Q: What does ML-r2SCAN meta-GGA give for Cu at infinite dilution in indium (#223)?
A: The heat of solution from its element is 0.68 eV.